Estimates only: a machine-learned model predicted what each named method would give, and no value below is a calculation or measurement. Some random noise has been added.

If you need the defect binding energy (pair and separate parts all uncharged, positive means bound) for C (Fd-3m) containing H at a site normally held by C and a single Pd interstitial as nearest neighbours, ML-HSE06 gives about 11.47 eV.
The short answer is that the ML-r2SCAN+rVV10 interfacial work of separation (both surfaces relaxed, impurity retained by the one that binds it more strongly) for TaN-ended ε-Fe2N-type Ta2N(11-21) coated with Sc(0001), with an amount of F equivalent to 0.55 ML at the boundary (remark: this method has passed no lab check, and failed one on pairs that react) is 2.8 J/m².
[ML-HSE06] The association energy (energy released on pairing, with all species neutral) for the Si vacancy in the first coordination shell of substitutional Cr on the Si site in SiGe, ordered as zinc blende (the real alloy is random) is 0.9 eV.
This section concerns an extra Hf atom between lattice sites and substitutional Sb on the N site on neighbouring sites in β-Si3N4, whose pair binding energy (energy of the isolated neutral defects minus that of the neutral pair) in ML-HSE06 is about -0.52 eV.
Applied to a pair of adjacent defects in silicon comprising the Na_i defect and Sn substituting for Si, ML-HSE06 gives the neutral-pair binding energy as about 0.11 eV.
If ML-r2SCAN is used for an overlayer of CuPd(110) on ZnGa2O4(001) (spinel structure) with Cl at a dose of 1.4e15 cm^-2 at the buried interface (remark: not checked against measurements), the resulting impurity-modified work of separation is about 0.4 J/m².
Question: For W at a site normally held by Ga and the Ta interstitial in adjacent positions in the InGaZnO4 lattice, what is the binding energy (separated minus paired, all defects neutral) in ML-HSE06? Answer: -0.5 eV.
With exchange and correlation described by ML-r2SCAN, the segregation energy for the amorphous HfSiO4/Si(001) interface with an interstitial Na atom (remark: an idealized interface; a learned potential made the glass) is -3.8 eV.
Going by ML-HSE06, the defect-pair binding energy (all species neutral, positive for attraction) for SiGe, ordered as zinc blende (the real alloy is random) containing one Ga atom in place of a host Ge atom and a single F interstitial as nearest neighbours should be 0.8 eV.
Evaluating the segregation energy per atom (most stable interface position minus a position inside the semiconductor) for an interface between CuZn and Si(111) containing interstitial Zn (remark: an idealized interface) with ML-r2SCAN gives -1.1 eV.
Turning to the Os/Ge(111) interface with one Zr atom in an interstitial position (remark: an idealized interface), the ML-r2SCAN dopant segregation energy (best interface site relative to the semiconductor interior, negative if the interface is preferred) amounts to -3.0 eV.
Here the binding energy for the first-neighbour pair formed by the Mn_Ge substitutional defect and the Cr-on-Ge substitution in germanium (remark: all defects neutral) is given by ML-HSE06 as 1.9 eV.
